Neural-network predictions for materials that may not exist (not simulated directly)

1L ZrSe$_{3}$ on a NiAl(110) electrode | ML-r²SCAN+rVV10 | unrelaxed W$_{sep}$: 1.3 J/m^2
δ-lanthanum metaborate, temperature: 300 | ML-DFT-r2SCAN | κ$_{L}$ (avg., isotopically pure, 300 K, r2SCAN-BTE): 6 W/(m K)
RbBS$_{3}$ (No. 14), N substitutional on S | ML-r²SCAN with HSE06 band edges (remark: further charges may be stable) | (0/-) level relative to the valence band maximum: 1.3 eV
Sc2(CN2)3 (R-3c) | ML-DFT-r2SCAN | static dielectric constant: 11